# A fitted model's guesses for known or invented materials (not simulated directly)

| compound | space group | case | theory | c-axis lattice thermal conductivity [W m-1 K-1] |
|---|---|---|---|---|
| EuCN2 | Pnma | at 300 K | ML-DFT-r2SCAN | 3.5 |
| Cd2Ni3O8 | P63mc | at 300 K | ML-r2SCAN+U | 6 |